Estimated by a model fitted to DFT

{"formula": "rhombohedral perovskite AlLaO₃", "case": "Al-site Ag neighboring La-site Ti", "xc": "ML-estimated HSE06", "remark": "shallow levels aren't counted", "(0/-) defect level above the top of the valence band [eV]": 1.4}